| Formula | Method | Remark | Formation energy [eV per atom] |
|---|---|---|---|
| a-Si15Sb16Te37Se32 (at.%) | ML-r2SCAN+D3 | a learned potential made the glass | -0.14 |
| a-(SiO2)0.742(Sc2O3)0.208(Y2O3)0.05 | ML-r2SCAN | a learned potential made the glass | -3.21 |
| amorphous Al66Ta24Sb10 oxide | ML-r2SCAN | a learned potential made the glass | -2.93 |
| a-(TeO2)0.802(Sc2O3)0.114(La2O3)0.084 | ML-r2SCAN | a learned potential made the glass | -2.04 |
| a-(SiO2)0.74(TiO2)0.26 | ML-r2SCAN | a learned potential made the glass | -2.94 |
| amorphous Si47Mg41La12 oxynitride with 31% N | ML-r2SCAN | a learned potential made the glass | -2.42 |
| amorphous Sb17Ge20Ga30S33 | ML-r2SCAN+D3 | a learned potential made the glass | -0.30 |
| a-Si0.51La0.36Al0.13O0.933N0.548 | ML-r2SCAN | a learned potential made the glass | -2.53 |